crystal; functional; specific interface energy γi [J/m²]
In2AsP(001) with a HfIr3 overlayer; ML-r²SCAN; 0.63
AlGaN2(0001) with an YRh2 overlayer; ML-r²SCAN; 0.93